CuGaTiS4 (copper gallium titanium sulfide) [C2/c] by ML-DFT (r2SCAN) -> formation energy per atom -1.01 eV atom⁻¹
ErYGaAlO6 [P-1] by ML-DFT (r2SCAN) -> formation energy per atom -3.34 eV atom⁻¹